Machine-learning estimates, not calculations

ML-predicted r2SCAN+rVV10 predicts that TiCoSb(110)/NaBr(110) has an ideal work of separation of 1.1 J/m2.
ML-predicted r2SCAN+rVV10 gives Ir4Si5(10-1)/Pt6Si5(001) an ideal work of separation of 3.3 J/m2.
ML-predicted r2SCAN+rVV10 predicts that MgSe(100)/CsAu(100) has an ideal work of separation of 0.4 J/m2.
ML-predicted r2SCAN+rVV10 predicts that TbAs(100)/AlP(110) (remark: this method failed a lab check: work of separation) has an ideal work of separation of 0.7 J/m2.
ML-predicted r2SCAN+rVV10 predicts that Fm-3m BaO(100) on Pm-3m SrZrO3(100) has an ideal work of separation of 0.9 J/m2.
ML-predicted r2SCAN+rVV10 predicts that V2AlC(0001)/MoSi2(001) has an ideal work of separation of 4.8 J/m2.
ML-predicted r2SCAN+rVV10 gives NiSb(10-10)/NbSe2(0001) an ideal work of separation of 0.5 J/m2.
ML-predicted r2SCAN+rVV10 gives I4/mmm Pt2Si(100) on P6/mmm TiB2(0001) an ideal work of separation of 5 J/m2.
ML-predicted r2SCAN+rVV10 predicts that Pr2O2Te(101)/Tl2PtCl6(111) has an ideal work of separation of 0.7 J/m2.
ML-predicted r2SCAN+rVV10 predicts that NbGa3(112)/Bi2O3(010) (remark: this method failed a lab check: work of separation) has an ideal work of separation of 0.8 J/m2.
ML-predicted r2SCAN+rVV10 gives P213 PdGa(110) on Fd-3m ZnFe2O4(110) (remark: this method failed a lab check: work of separation) an ideal work of separation of 1.8 J/m2.
ML-predicted r2SCAN+rVV10 gives Ba3MgNb2O9(11-20)/Sr2SnS4(100) an ideal work of separation of 0.9 J/m2.